Estimated by a model fitted to DFT

With ML-predicted r2SCAN+rVV10, we obtain for Mo5Si3 (100) deposited on V3Ge (100) a work of separation W_sep of 4.51 J/m2.
Calculations on WTe2 (001) deposited on V (100) with ML-predicted r2SCAN+rVV10 yield a work of separation W_sep of 1.64 J/m2.